# Output of a DFT surrogate for known or invented materials

crystal & theory & remark & result \\
\hline
Al$_x$Ga$_{1-x}$P (x = 0.0625)/In$_x$Ga$_{1-x}$P (x = 0.3125) (substrate: AlAs$_{0.625}$P$_{0.375}$(001)) & ML-HSE06 + SOC & this method failed a lab check & valence band offset of Al$_{0.0625}$Ga$_{0.9375}$P with respect to In$_{0.3125}$Ga$_{0.6875}$P 0.07 eV \\
Li$_{1-x}$Sn$_x$ (x = 0.96875)/Si$_{1-x}$Ge$_x$ (x = 0.15625) (substrate: Si$_{0.75}$Ge$_{0.25}$(001)) & ML-HSE06 + SOC & this method failed a lab check & valence band offset of Li$_{0.03125}$Sn$_{0.96875}$ with respect to Si$_{0.84375}$Ge$_{0.15625}$ 1.15 eV \\